Estimated by a model fitted to DFT

1. elemental silicon-I, complex of vanadium at an interstitial site and substitutional As: ML-estimated HSE (remark: shallow levels aren't counted) transition level below conduction band (+2/+1) 0.6 eV
2. m-zirconium oxide, complex of an O vacancy and a substitutional Be impurity at the Zr site (VO–BeZr): surrogate HSE (remark: shallow levels aren't counted) transition level below conduction band (-1/-2) 0.31 eV